According to ML-r2SCAN+rVV10 with HSE06 band edges, Ta2N(10-10)/BaCu2S2(101) (remark: this method failed a lab check) has an n-SBH of 0.75 eV.
At the ML-r2SCAN+rVV10 with HSE06 band edges level, I4/mmm NbGa3(001) on Pnma SrSnO3(001), fit 2 (remark: this method failed a lab check) shows an n-SBH of -0.04 eV.
At the ML-r2SCAN+rVV10 with HSE06 band edges level, CoSi2(111)/trigonal GeO2(10-10) (remark: this method failed a lab check) shows an n-SBH of 1.31 eV.
At the ML-r2SCAN+rVV10 with HSE06 band edges level, YSe(100)/CuGaO2(01-12) (remark: this method failed a lab check) shows an n-SBH of 0.35 eV.